Within ML-r2SCAN with HSE06 band edges, the point defect F_O in AuAsO4 [#15] (remark: further charges may be stable) is found to have a charge-state transition level (0/+1) referenced to the VBM of 1.86 eV.

Within ML-DD-RSH-CAM, the point defect Y_Cd in CdZnSe2 [#122] (remark: further charges may be stable) is found to have a charge-state transition level (0/+1) referenced to the VBM of 2.42 eV.

Within ML-r2SCAN+rVV10 with HSE06 band edges, the point defect V_Sb in SbB3O6 [#173] (remark: further charges may be stable) is found to have a charge-state transition level (0/+1) referenced to the VBM of 1.20 eV.

The point defect N_O in Sr3MgPtO6 [#167] was studied in ML-HSE (remark: further charges may be stable), where its charge-state transition level (0/+1) referenced to the VBM equals 0.87 eV.